Machine-learning estimates, not calculations

We ran ML-r2SCAN+rVV10 on a platinum(111) (Fm-3m)/ZrIr3(111) (Pm-3m) stack and found that its work of interfacial separation is 5.21 J m⁻².
We ran ML-r2SCAN+rVV10 on a zirconium nitride (100) (Fm-3m)/germanium dioxide (10-10) (P3_121) stack (remark: this method failed a lab check: work of separation) and found that its work of interfacial separation is 3.12 J m⁻².